A fitted model's guesses (not simulated directly).

Within ML-HSE, amorphous germanium-silicon-sulfur (14 at.% Ge, 13 at.% Si and 73 at.% S) (remark: a learned potential made the glass) is found to have a predicted gap without tail states of 3.31 eV.
crystalline V3Al on an Al2O3 substrate, with 4.5 O/nm² at the interface was studied in ML-r²SCAN (remark: a learned potential made the glass; this method failed a lab check), where its effective work function equals 3.95 eV.
The (11-26) surface of SnAgRu4Nb2 in R-3m was studied in ML-r²SCAN, where its work function equals 4.15 eV.
Within ML-optB88-vdW, BiAsTeSe2 in R3m is found to have an energy of formation of -0.20 eV/atom.
crystalline W3NbC4 on a HfO2 substrate, with 2 O/nm² at the interface was studied in ML-r²SCAN (remark: a learned potential made the glass), where its unrelaxed work of separation equals 3.22 J/m².
The (312) surface of Ru3Ta2 in I4/mmm was studied in ML-r²SCAN, where its work function equals 4.19 eV.
Within ML-r²SCAN, AlSi3 on a ZrO2 substrate (remark: a learned potential made the glass) is found to have a unrelaxed work of separation of 2.39 J/m².
Within ML-r²SCAN, Ru4Al10TiSc2 in Fm-3m is found to have a shear modulus of 86 GPa.
Within ML-r2SCAN+U and HSE06, FeHf3F15 in R-3m is found to have a static permittivity of 9.3.
The (100) surface of CdS12As2H10I2 in P-1 (from the bulk band edges) was studied in ML-r2SCAN+rVV10, where its ionization energy equals 6.16 eV.
Within ML-r²SCAN, the (001) surface of Ni2BaSi2 in P4/nmm is found to have a surface energy of 0.68 J/m2.
the PbSnO3–PbTiO3 heterointerface, pseudomorphic on PbSnO3(001) was studied in an ML model of a dielectric-dependent hybrid+SOC (remark: this method failed a lab check), where its electron barrier from the first layer into the second equals -0.21 eV.
SrCa7Si4S16 in C222 (at 300 K) was studied in ML-r²SCAN, where its isotopically pure lattice thermal conductivity equals 0.91 W/(m K).
Within ML-HSE, C8H17ClF2N3S2As in P-1 is found to have a predicted band gap of 4.31 eV.
Within ML-r²SCAN, the (101) surface of Ti2GeSiAs2 in P21/m is found to have an adsorption energy of F by r2SCAN of -1.36 eV.
CrBa3O5 in P4/ncc (evaluated at temperature T = 300 K) was studied in ML-r2SCAN+U, where its isotopically pure lattice thermal conductivity equals 0.98 W/(m K).
Within ML-PBE0, ReTlO4 in F-43m (remark: without LO-TO splitting) is found to have a top optical phonon of 1044 cm-1.
Within ML-r²SCAN, crystalline Zr3IrRh4 on an Al2O3 substrate (remark: a learned potential made the glass; this method failed a lab check) is found to have an effective work function of 4.15 eV.
Within ML-r²SCAN, MoGaYO6 in P63/mmc (temperature: 300) is found to have a mean lattice thermal conductivity with one isotope of each element at 300 K by the Boltzmann equation in r2SCAN of 5.3 W/(m K).
Within ML-r2SCAN with HSE06's shift, a-Mg-B-Si-Zn-O (cation ratio Mg:B:Si:Zn = 44:38:13:5) (remark: a learned potential made the glass; this method failed a lab check) is found to have a predicted Tauc gap of 5.73 eV.
Within ML-r2SCAN+rVV10, Ta2Os2Mg3Al7O12F9 in P4/nmm is found to have a predicted band gap of 1.28 eV.
Within ML-r²SCAN, iron-yttrium-silicon amorphous alloy (66 at.% Fe, 25 at.% Y and 9 at.% Si) (remark: a learned potential made the glass) is found to have a formation energy of 0.01 eV/atom.
Au and Zn on each other's sites in AuZn2AlSe4 in I-42m (charge: 0) was studied in ML-r²SCAN, where its energy to exchange two nearby atoms equals 0.45 eV.
Mo3Sc2O12 in Ia-3d was studied in ML-PBE0, where its predicted band gap equals 5.96 eV.
Within ML-r²SCAN, B-doped W at 400 K is found to have a free energy of segregation to grain boundaries of -3.41 eV.
Within ML-r²SCAN, Zn4NiY in Pmma is found to have a plasma frequency of 4.28 eV.
Within ML-r2SCAN+U, with HSE06's ε∞, RbLiSeO3·2H2O in P1 is found to have a static permittivity of 5.91.
VCa2S4Cl in P-3m1 was studied in ML-r²SCAN, where its bulk modulus equals 30.0 GPa.
Within ML-r2SCAN+rVV10, amorphous silver-selenium-sulfur (52 at.% Ag, 17 at.% Se and 31 at.% S) (remark: a learned potential made the glass) is found to have a Young's modulus of 36.2 GPa.
amorphous As23Ge9Ga12S56 was studied in an ML model of a learned potential, where its density equals 3.19 g/cm³.
Within ML-r2SCAN with HSE06 band edges, a Nd-on-La substitution in GaLa3O6 in Cmc21 (growth conditions most conducive to defect formation) (remark: further charges may be stable) is found to have a formation energy with Fermi level in mid gap of 0.08 eV.
Within ML-r²SCAN, Sr10Ba5As6O6 in P-3m1 is found to have a static permittivity of 26.8.